Machine-learning estimates, not calculations

ML-r2SCAN+rVV10 gives a film of Be(0001) on rhombohedral perovskite-type LaAlO3(10−10) (remark: this method failed a lab check: a work of adhesion's change between two substrates) a separation work of 1.08 J m⁻². ML-r2SCAN+rVV10 gives F-43m CdS(110) on P-4m2 AlInP2(100) [zincblende (110)] an ideal work of separation (W_sep) of 1.79 J m⁻². ML-r2SCAN+rVV10 predicts that CsCl-type HoHg(100) on cubic antiperovskite K3AuO(100) (remark: this method failed a lab check: work of separation) has an ideal work of separation (W_sep) of 1.29 J m⁻². ML-r2SCAN+rVV10 predicts that monoclinic TaON(111) on emplectite BiCuS2(001) has an ideal work of separation (W_sep) of 0.81 J m⁻². ML-r2SCAN+rVV10 gives α-Ga(111) on cubic RuAl(110) an ideal work of separation (W_sep) of 3.54 J m⁻². ML-r2SCAN+rVV10 gives a film of RuAl(110) on wurtzite-type BeO(11−20) (remark: this method failed a lab check: a work of adhesion's change between two substrates) a separation work of 1.05 J m⁻². ML-r2SCAN+rVV10 gives tetragonal VNi3(101) on wurtzite-stannite Cu2MgSiSe4(110) (remark: this method failed a lab check: work of separation) an ideal work of separation (W_sep) of 2.38 J m⁻². ML-r2SCAN+rVV10 gives P63/mcm Zr5Ge3(10-10) on Pm-3m CsCl(100) (remark: this method failed a lab check: work of separation) an ideal work of separation (W_sep) of 0.97 J m⁻². ML-r2SCAN+rVV10 predicts that tetragonal PdHg(110) on cubic Na2Se(110) (remark: this method failed a lab check: work of separation) has an ideal work of separation (W_sep) of 0.68 J m⁻². ML-r2SCAN+rVV10 gives ZrSi2-type HfGe2(001) on tetragonal MgF2(100) (remark: this method failed a lab check: work of separation) an ideal work of separation (W_sep) of 0.5 J m⁻². ML-r2SCAN+rVV10 predicts that orthorhombic PtSi(011) on hexagonal InN(10-10) (remark: this method failed a lab check: work of separation) has an ideal work of separation (W_sep) of 2.96 J m⁻². ML-r2SCAN+rVV10 gives P-62m TaN(10-10) on Fm-3m KI(110) (remark: this method failed a lab check: work of separation) an ideal work of separation (W_sep) of 0.93 J m⁻². ML-r2SCAN+rVV10 predicts that P6422 TaSi2(10-10) on Pm-3m ScAl3(110) has an ideal work of separation (W_sep) of 2.68 J m⁻². ML-r2SCAN+rVV10 gives cubic La(110) on tetragonal Zr2Si(101) an ideal work of separation (W_sep) of 2.56 J m⁻². ML-r2SCAN+rVV10 gives cubic ZrRu(100) on hexagonal CuScO2(10-10) (remark: this method failed a lab check: work of separation) an ideal work of separation (W_sep) of 2.53 J m⁻². ML-r2SCAN+rVV10 predicts that cubic Ti2C(100) on tetragonal Y2BiO2(001) has an ideal work of separation (W_sep) of 2.03 J m⁻². ML-r2SCAN+rVV10 predicts that hcp Lu(0001) on cubic NaCl(100) (remark: this method failed a lab check: work of separation) has an ideal work of separation (W_sep) of 0.48 J m⁻². ML-r2SCAN+rVV10 gives Pnnm CaCl2(110) on Fm-3m BaF2(110) an ideal work of separation (W_sep) of 0.43 J m⁻². ML-r2SCAN+rVV10 predicts that tetragonal W5Si3(110) on tetragonal Ga2AsP(100) [zincblende (110)] (remark: this method failed a lab check: work of separation) has an ideal work of separation (W_sep) of 2.3 J m⁻². ML-r2SCAN+rVV10 gives Ce(111) on N-ended TaN(0001) (tungsten carbide structure) (remark: this method has passed no lab check, and failed one on pairs that react) a separation work of 5.56 J m⁻². ML-r2SCAN+rVV10 gives α-B6O(01-12) on cubic Rb2S(110) an ideal work of separation (W_sep) of 1.01 J m⁻². ML-r2SCAN+rVV10 predicts that orthorhombic Co2Si(100) on orthorhombic Ti3B4(001) has an ideal work of separation (W_sep) of 5.6 J m⁻². ML-r2SCAN+rVV10 gives NaTl-type LiGa(110) on tetragonal Cu2ZnSiTe4(110) (remark: this method failed a lab check: work of separation) an ideal work of separation (W_sep) of 0.98 J m⁻². ML-r2SCAN+rVV10 gives face-centered cubic Ag(111) on α-CdP2(110) (remark: this method failed a lab check: work of separation) an ideal work of separation (W_sep) of 1.1 J m⁻². ML-r2SCAN+rVV10 predicts that Pm-3m YAg(110) on Fm-3m Ac(111) has an ideal work of separation (W_sep) of 1.75 J m⁻². ML-r2SCAN+rVV10 predicts that cubic ScPd3(100) on hexagonal LaCu2(10-11) has an ideal work of separation (W_sep) of 3.12 J m⁻². ML-r2SCAN+rVV10 gives F-43m ScPtSb(110) on Fm-3m LiBr(110) an ideal work of separation (W_sep) of 0.45 J m⁻². ML-r2SCAN+rVV10 gives orthorhombic HfTe5(021) on hexagonal Mo2GaC(0001) an ideal work of separation (W_sep) of 2.49 J m⁻². ML-r2SCAN+rVV10 gives tetragonal WSi2(001) on orthorhombic Zr3AlN(021) an ideal work of separation (W_sep) of 4.02 J m⁻². ML-r2SCAN+rVV10 gives fcc Pb(100) on cubic GaAs(100) (remark: this method failed a lab check: work of separation) an ideal work of separation (W_sep) of 0.85 J m⁻². ML-r2SCAN+rVV10 predicts that fcc Pb(110) on tetragonal Cu2ZnGeSe4(101) (remark: this method failed a lab check: work of separation) has an ideal work of separation (W_sep) of 1.02 J m⁻². ML-r2SCAN+rVV10 predicts that orthorhombic InBr(010) on orthorhombic PbCl2(100) has an ideal work of separation (W_sep) of 0.23 J m⁻².